Estimated by a model fitted to DFT

orthorhombic CrB (021)/hexagonal BeO (112̄0) stack; ML-predicted r²SCAN+rVV10 (remark: this method failed a lab check: work of separation); work of separation W_sep: 1.5 J m-2
monoclinic Li₃TaO₄ (001)/orthorhombic KAuO₂ (010) stack; ML-predicted r²SCAN+rVV10; work of separation W_sep: 0.3 J m-2
cubic HfRu (100)/tetragonal CaMoO₄ (001) stack; ML-predicted r²SCAN+rVV10 (remark: this method failed a lab check: work of separation); work of separation W_sep: 2.7 J m-2
Fd-3m LuRh2(100) on Pm-3m YPd3(100); ML-predicted r²SCAN+rVV10; work of separation W_sep: 3.8 J m-2
hexagonal Zr₅Ge₃ (101̄0)/fcc Co (100) stack; ML-predicted r²SCAN+rVV10; work of separation W_sep: 4 J m-2
AlB2-type YSi₂ (101̄1)/orthorhombic TcP₃ (100) stack; ML-predicted r²SCAN+rVV10 (remark: this method failed a lab check: work of separation); work of separation W_sep: 1.8 J m-2
hexagonal MoC (101̄1)/tetragonal Hf₃Te₂ (001) stack; ML-predicted r²SCAN+rVV10; work of separation W_sep: 1.2 J m-2
Pm-3m TiTc(110) on C2/c MgGeO3(110); ML-predicted r²SCAN+rVV10 (remark: this method failed a lab check: work of separation); work of separation W_sep: 1.8 J m-2
NiAl (110)/NiSi (011) (MnP structure) interface; ML-predicted r²SCAN+rVV10 (remark: this method has passed no lab check, and failed one on pairs that react); work of separation W_sep: 3 J m-2
Fd-3m ZrW2(111) on Im-3m W(100); ML-predicted r²SCAN+rVV10; work of separation W_sep: 5.7 J m-2
Ag (111)/TiSi (001) (FeB structure) interface; ML-predicted r²SCAN+rVV10 (remark: this method has passed no lab check, and failed one on pairs that react); work of separation W_sep: 2.2 J m-2
hexagonal LiO (101̄2)/pyrite-type RuTe₂ (110) stack; ML-predicted r²SCAN+rVV10; work of separation W_sep: 1.1 J m-2
Cu (111)/TiAl-terminated Ti₃AlN (001) (antiperovskite structure) interface; ML-predicted r²SCAN+rVV10 (remark: this method has passed no lab check, and failed one on pairs that react); work of separation W_sep: 3.1 J m-2
rhombohedral CsGeI₃ (112̄0)/monoclinic As₂S₃ (010) stack; ML-predicted r²SCAN+rVV10; work of separation W_sep: 0.2 J m-2
monoclinic NbTe₂ (201̄)/hexagonal ZrNi₃ (101̄0) stack; ML-predicted r²SCAN+rVV10; work of separation W_sep: 1.9 J m-2
orthorhombic LaRh (010)/hexagonal Re (101̄0) stack; ML-predicted r²SCAN+rVV10; work of separation W_sep: 2.9 J m-2